Surrogate-model predictions

At the ML-r2SCAN+rVV10 level, the cubic GaAs(110)/trigonal La2O3(01-11) interface shows a work of separation of 0.63 J/m².
According to ML-r2SCAN+rVV10, the tetragonal YSi2(001)/stannite-type Ag2ZnSnS4(001) interface (remark: this method failed a lab check: work of separation) has a work of separation of 1.11 J/m².
At the ML-r2SCAN+rVV10 level, C2/m Ni3Sn4(100) on P42/mcm AgTaF6(001) (remark: this method failed a lab check: work of separation) shows a work of separation of 1.25 J/m².
At the ML-r2SCAN+rVV10 level, the trigonal La2O3(0001)/rhombohedral ScAlCO(01-12) interface shows a work of separation of 0.96 J/m².
At the ML-r2SCAN+rVV10 level, the cubic TiC(100)/rhombohedral Sb2Te3(0001) interface (remark: this method failed a lab check: work of separation) shows a work of separation of 0.46 J/m².
According to ML-r2SCAN+rVV10, P-3m1 Zr5Te6(10-10) on Immm Sr2PdO3(001) (remark: this method failed a lab check: work of separation) has a work of separation of 0.39 J/m².
At the ML-r2SCAN+rVV10 level, the face-centered cubic Th(111)/γ-Sr2GeSe4(010) interface (remark: this method failed a lab check: work of separation) shows a work of separation of 1.9 J/m².
According to ML-r2SCAN+rVV10, the hexagonal TaSi2(10-11)/low-BaSi2O5(100) interface (remark: this method failed a lab check: work of separation) has a work of separation of 0.63 J/m².
According to ML-r2SCAN+rVV10, the orthorhombic TiGe2(111)/cubic ScAs(100) interface has a work of separation of 0.95 J/m².
According to ML-r2SCAN+rVV10, Fm-3m ScSe(100) on I4/mmm In(101) has a work of separation of 0.87 J/m².
According to ML-r2SCAN+rVV10, B-terminated AlB2(0001) with a Mo(110) overlayer (remark: this method has passed no lab check, and failed one on pairs that react) has a work of separation of 5.01 J/m².
According to ML-r2SCAN+rVV10, CuZn(110) on LaOBr(001) (matlockite structure) (remark: this method failed a lab check: a work of adhesion's change between two substrates) has a work of separation of 0.27 J/m².
At the ML-r2SCAN+rVV10 level, I41/amd Mg2NF(001) on P42/nmc ZrO2(001) shows a work of separation of 0.95 J/m².
At the ML-r2SCAN+rVV10 level, the orthorhombic perovskite KNbO3(100)/cubic CdS(100) interface shows a work of separation of 1.01 J/m².
According to ML-r2SCAN+rVV10, P63/mmc Ru(0001) on Cmcm CaAg(010) has a work of separation of 2.53 J/m².
According to ML-r2SCAN+rVV10, R-3 Mo3Te4(11-20) on Fm-3m Pt(111) has a work of separation of 2.05 J/m².
At the ML-r2SCAN+rVV10 level, the hexagonal Pt2Si3(0001)/K2NiF4-type Ba2ZrS4(001) interface (remark: this method failed a lab check: work of separation) shows a work of separation of 1.05 J/m².
At the ML-r2SCAN+rVV10 level, CeO2(111) with a Rh(111) overlayer (remark: this method failed a lab check: a work of adhesion's change between two substrates) shows a work of separation of 1.68 J/m².
At the ML-r2SCAN+rVV10 level, NiAl(110) on V-ended V3Si(001) (A15 structure) (remark: this method has passed no lab check, and failed one on pairs that react) shows a work of separation of 3.23 J/m².
According to ML-r2SCAN+rVV10, the CuAu-I-type MnPt(101)/trigonal Ta2C(0001) interface has a work of separation of 4.67 J/m².
At the ML-r2SCAN+rVV10 level, the D03 Fe3Si(100)/rhombohedral NiS(10-11) interface shows a work of separation of 3.45 J/m².
At the ML-r2SCAN+rVV10 level, the monoclinic Pd7Se2(001)/γ-Ca2GeO4(010) interface (remark: this method failed a lab check: work of separation) shows a work of separation of 1.22 J/m².
According to ML-r2SCAN+rVV10, P63/mmc NbSe2(0001) on Fm-3m ZrO2(110) (remark: this method failed a lab check: work of separation) has a work of separation of 0.54 J/m².
According to ML-r2SCAN+rVV10, the tetragonal CoPt(001)/hexagonal Re(0001) interface has a work of separation of 4.85 J/m².
According to ML-r2SCAN+rVV10, the rhombohedral Al6Ge5(10-11)/orthorhombic ScAlN2(100) [wurtzite (11-20)] interface has a work of separation of 2.12 J/m².
According to ML-r2SCAN+rVV10, the cubic GaAs(110)/cubic Ba2MgWO6(110) interface has a work of separation of 0.74 J/m².
According to ML-r2SCAN+rVV10, Pnma HfSi(001) on Pnnm Ti2Se(100) has a work of separation of 2.77 J/m².
According to ML-r2SCAN+rVV10, P4/mmm BaNb4O6(100) on Fm-3m YP(100) has a work of separation of 2.04 J/m².
According to ML-r2SCAN+rVV10, the hexagonal Hf(0001)/orthorhombic TiGe2(111) interface has a work of separation of 3.45 J/m².
At the ML-r2SCAN+rVV10 level, the cubic AlP(111)A/trigonal MgBr2(0001) interface shows a work of separation of 0.29 J/m².
At the ML-r2SCAN+rVV10 level, the hexagonal Mg(10-11)/Fe2P-type Pd2Si(10-10) interface shows a work of separation of 2.64 J/m².
At the ML-r2SCAN+rVV10 level, the tetragonal NbPd3(101)/fcc Cu(111) interface shows a work of separation of 3.6 J/m².